compound	space group	system	theory	remark	result
Ni3Pd4Ga	Im-3m, no. 229	-	ML-r2SCAN	-	shear modulus 59 GPa
Rh(111) on top of TaN-terminated Ta2N(11−21)	-	-	ML-r2SCAN+rVV10	this method failed a lab check	ideal work of separation 5.09 J m⁻²
amorphous antimony-selenium-sulfur (11 at.% Sb, 38 at.% Se and 51 at.% S)	-	-	ML-r2SCAN+rVV10	a learned potential made the glass	density 3.42 g/cm^3
Sn(100) on top of zinc blende-type SiC(110)	-	-	ML-r2SCAN+rVV10	this method failed a lab check	ideal work of separation 1.77 J m⁻²
Li2AgAsS4	I-42m, no. 121	-	ML-r2SCAN	-	static relative permittivity 8.2
BaSiB2S6	P1, no. 1	neutral missing silicon atom (VSi), Si-rich conditions	ML-r2SCAN	-	E_f 3.81 eV
Li8As2Se	Immm, no. 71	-	ML-HSE06	-	high-frequency dielectric constant ε∞ 6.06
RbWOF6	Cm, no. 8	-	ML-r2SCAN+rVV10	-	estimated energy band gap 2.92 eV